Approximate values from a learned model for real and hypothetical materials.

When Ba2TeP2 (001) (space group P2_1/c, monoclinic) is calculated with ML-r2SCAN+rVV10, the surface energy per unit area is 0.59 J m⁻².
When MnAg14Sb (space group P-6m2, hexagonal) is calculated with ML-DFT (r2SCAN), the enthalpy of formation is 0.03 eV/atom.